Estimated by a model fitted to DFT

With estimated r2SCAN+rVV10, we obtain for Pm-3m NbIr3(100) on Fm-3m LaN(100) (remark: this method failed a lab check: work of separation) a work of separation of 3.83 J/m². Calculations on Co₂MnSi(110) [Fm3̄m] with a MgPd(111) [Pm3̄m] overlayer with estimated r2SCAN+rVV10 yield a work of separation of 2.97 J/m².